Machine-learning estimates, not calculations

crystal & functional & remark & work of separation [J/m²] \\
\hline
Y$_5$Ge$_3$(0001)/Li(110) & estimated r2SCAN+rVV10 & - & 1.41 \\
Pnnm FeP2(010) on Aea2 Si2CN4(100) & estimated r2SCAN+rVV10 & - & 1.28 \\
YPt$_2$(100)/ZnTe(100) & estimated r2SCAN+rVV10 & this method failed a lab check: work of separation & 1.59 \\
Mn$_5$Ge$_3$(10$\bar{1}$0)/AgInSe$_2$(110) & estimated r2SCAN+rVV10 & this method failed a lab check: work of separation & 1.06 \\
Ir$_2$P(111)/CaHI(001) & estimated r2SCAN+rVV10 & this method failed a lab check: work of separation & 0.4 \\
Cmmm BiTi8O7(010) on P4/nmm PbClF(001) & estimated r2SCAN+rVV10 & this method failed a lab check: work of separation & 0.77 \\
ScS(100)/AlGaAs$_2$(100) [zincblende (110)] & estimated r2SCAN+rVV10 & this method failed a lab check: work of separation & 0.73 \\
SnSb$_2$Te$_4$(0001)/GeSb$_2$Te$_4$(0001) & estimated r2SCAN+rVV10 & - & 0.33 \\
Ca(001) on BaO-ended BaTiO3(001) (cubic perovskite structure) & estimated r2SCAN+rVV10 & this method failed a lab check: a work of adhesion's change between two substrates & 0.56 \\
hexagonal GaN(10$\bar{1}$0)/RbAlF$_4$(100) & estimated r2SCAN+rVV10 & - & 0.88 \\
Sb$_2$S$_3$(100)/As$_2$Te$_3$(001) & estimated r2SCAN+rVV10 & - & 0.26 \\
Cmcm YGe3(010) on P21/c Pt5Se4(001) & estimated r2SCAN+rVV10 & - & 2.45 \\